C2/m AlWO4(20-1) on P4/nmm SrHCl(001) | ML-r²SCAN+rVV10 with HSE06 band edges | valence offset (film less substrate): -0.74 eV
LiHg4AsBr6 [P212121] | ML-r²SCAN+rVV10 | hole mass: 2.23 m_e
Ca8Sn3B8PbO24 [Cm] | ML-r²SCAN+U and HSE06 | static dielectric constant: 12.4
AcGa₂N₄(130) surface [Cmcm, no. 63] | an ML model of the study of adsorption in HSE06+D4 (starting from r²SCAN's structures) | adsorption energy of S by HSE06+D4: -1.42 eV
NbH2 on c-BN(001) | ML-r2SCAN | interface energy: 3.34 J/m²
Bi(0001) on NbSi2(11−21) (C40 structure) | ML-r²SCAN+rVV10 (remark: this method failed a lab check) | work of separation: 1.00 J/m²
ClRb(001) surface [I4/mmm, no. 139] | ML-r²SCAN+rVV10 | ionization energy: 6.36 eV
amorphous Ti₀.₈₇Si₀.₁₃O₀.₈N₀.₈ | ML-r2SCAN (remark: a learned potential made the glass) | static dielectric constant: 31.1
Mg₃SSe₂ [Cc, no. 9], F at the S position | ML-DD-RSH-CAM (remark: further charges may be stable) | transition level above valence band (+1/0): 3.76 eV
H₈Pu₂Sr [C2/m, no. 12] | ML-HSE06 | predicted band gap: 2.03 eV
Ga(010) on PbF2(111) (fluorite structure) | ML-r²SCAN+rVV10 with HSE06 band edges | electron barrier: 2.12 eV
Ga6Cu4BiP [I4/mmm] | ML-r2SCAN | phonon-limited resistivity at 300 K: 20.0 μΩ cm
Zr4SnC2 [Cmcm] | ML-r²SCAN+rVV10 | bulk modulus: 157 GPa
WSSe monolayer (S side down) in contact with In(001) | ML-r²SCAN+rVV10 | unrelaxed work of separation: 0.39 J/m²
Te₄Y₅(310) surface [I4/m, no. 87] | ML-r²SCAN+rVV10 | surface energy: 0.64 J/m²
cubic Ca(111) on top of orthorhombic LaYO₃(001) | ML-r²SCAN+rVV10 with HSE06 band edges (remark: this method failed a lab check) | electron barrier: 1.85 eV
cubic SrO(100)/cubic Cs₂SnCl₆(100) | ML-r²SCAN+rVV10 with HSE06 band edges | valence offset (film less substrate): 2.05 eV
CuSr [R3̄m, no. 166] | ML-r²SCAN+rVV10 | predicted band gap: 0.00 eV
ZrS₂ monolayer in contact with PtTe | ML-r²SCAN+rVV10 with HSE06 band edges (remark: this method failed a lab check) | electron barrier: 0.29 eV
amorphous Se72Si24Ti4 oxide | ML-r²SCAN+rVV10 (remark: a learned potential made the glass) | density: 3.78 g/cm³
CuGaPd₄Pt₅ [Cm, no. 8] | ML-r2SCAN | phonon-limited resistivity at 300 K: 22.7 μΩ cm
Sb₃W gate electrode on a-HfO₂ | ML-r2SCAN (remark: a learned potential made the glass) | unrelaxed work of separation: 0.27 J/m²
low-cristobalite GaO₄P, 300 K | ML-r2SCAN | isotopically pure lattice thermal conductivity: 2.73 W/(m K)
amorphous Lu₀.₆₅Si₀.₃₅O₁.₃N₀.₂₅ | ML-r²SCAN with HSE06's shift (remark: a learned potential made the glass; this method failed a lab check) | predicted Tauc gap: 4.65 eV